Approximate values: calculated results with some random noise added.

In the approximate r2SCAN with HSE06 band edges description of CoAl on GaN(000-1) (remark: this method failed its lab check), the Ec − EF at the interface is about -0.18 eV.
The Ec − EF at the interface for a cubic CuAu₃ (111)/hexagonal WS₂ (0001) stack (remark: this method failed a lab check: a barrier's change between two metals on one substrate), according to approximate r2SCAN+rVV10 with HSE06 band edges, is 0.39 eV.
With the approximate r2SCAN with HSE06 band edges functional, the Ec − EF at the interface for Ta2B on Si(110) (remark: this method failed its lab check) works out to 0.8 eV.
The predicted Ec − EF at the interface for monolayer phosphorene on Ru(0001) (remark: the sheet didn't stay whole; this method failed a lab check: a barrier's change between two contacts, against spectra), using approximate r2SCAN+rVV10 with HSE06 band edges, is 0.6 eV.
The approximate r2SCAN with HSE06 band edges result for the Ec − EF at the interface of InBi/ZnO (0001) (remark: this method failed its lab check) is about -0.14 eV.
The Ec − EF at the interface that approximate r2SCAN with HSE06 band edges assigns to VGe₂/α-Ga₂O₃ (0001) (remark: this method failed its lab check) is 0.5 eV.
As for a cubic Ni (110)/SiC (110) (F4̄3m) stack (remark: this method failed a lab check: a barrier's change between two metals on one substrate), the Ec − EF at the interface with approximate r2SCAN+rVV10 with HSE06 band edges comes out at about 0.9 eV.
Applied to Pt (111) deposited on rutile-type GeO₂ (110), approximate r2SCAN+rVV10 with HSE06 band edges gives the Ec − EF at the interface as 0.76 eV.
Within the approximate r2SCAN with HSE06 band edges approximation, the Ec − EF at the interface for AuCu/InGaAs₂ (001) (remark: this method failed its lab check) takes the value 0.04 eV.
The approximate r2SCAN+rVV10 with HSE06 band edges result for the Ec − EF at the interface of monolayer α-In2Se3 (octahedral In down) on TaC(100) (remark: the sheet didn't stay whole; this method failed a lab check: a barrier's change between two contacts, against spectra) is -0.3 eV.
